Compound; Theory; Remark; Result
AlY/a-HfO2 interface, interfacial oxygen 2 nm⁻²; ML-DFT-r2SCAN; a learned potential made the glass; unrelaxed W_sep 3.3 J/m^2
1L-BiOBr supported on IrTe2; ML-r2SCAN+rVV10; -; unrelaxed work of adhesion 0.2 J/m^2